Within ML-r²SCAN, tetragonal NdMgAsO [P4/nmm] is found to have a bulk elastic modulus of 73 GPa.
Within ML-r2SCAN+U+rVV10, rhombohedral CrRhCl₆ [R3] is found to have a ΔEf of -1.10 eV/atom.
Within ML-r²SCAN, the (001) face of orthorhombic Ba₆LiLa₂Nb₃C₁₂ [Cmcm] is found to have a workfunction of 2.34 eV.
Within ML-r²SCAN, the (001) face of triclinic C₁₄H₁₀ClNO₂ [P1̄] (from the bulk band edges) is found to have an E_vac − E_VBM of 5.48 eV.
Within ML-r²SCAN, triclinic BaSbO₃ [P1] is found to have an effective mass of a hole (m*h) of 0.99 m0.
a TaPt₃/H-terminated diamond(110) stack was studied in ML-r2SCAN with HSE06 band edges (remark: this method failed a lab check), where its n-type barrier height equals 4.91 eV.
Within ML-r²SCAN, orthorhombic PtCu₂Au [Pmmm] is found to have an intraband plasma energy at the r2SCAN level of 6.68 eV.
Within ML-r2SCAN+rVV10 with HSE06 band edges, Fm-3m Ag(111) on Cmcm AgCuS(001) (remark: this method failed a lab check) is found to have an n-type barrier height of 0.79 eV.
amorphous Fe₅₂Co₂₆B₂₂ (at.%) was studied in ML-r²SCAN (remark: a learned potential made the glass; the modulus is about 15% above a fully relaxed glass's), where its Young modulus equals 182 GPa.
The (100) surface of V9S11 [C2/m] was studied in ML-r²SCAN, where its surface energy equals 0.92 J m-2.
Within ML-r²SCAN, monoclinic TiCrSbO₄ [C2/m] (remark: without LO-TO splitting) is found to have a highest optical phonon frequency at Γ of 700 cm⁻¹.
The (110) face of β-barium metaphosphate was studied in ML-r²SCAN, where its surface energy equals 0.55 J m-2.